Surrogate-model predictions

compound; symmetry; case; method; remark; acceptor ionization energy (0/1−) [eV]
HfO2; Pca21; C on O's site next to Li on Hf's site; ML-estimated DFT-HSE06; shallow levels aren't counted; 3.83